Hg0.625Mg0.375Se/Hg0.5625Zn0.25Mg0.1875S on InAs(001) was studied in ML-HSE06 + spin-orbit coupling (remark: this method failed a lab check), where its valence-band offset (Hg₀.₆₂₅Mg₀.₃₇₅Se minus Hg₀.₅₆₂₅Zn₀.₂₅Mg₀.₁₈₇₅S) equals 0.1 eV.

glassy (Sc₂O₃)₀.₇₁(Y₂O₃)₀.₂₉ was studied in an ML model of a learned potential, where its density ρ equals 4.2 g/cc.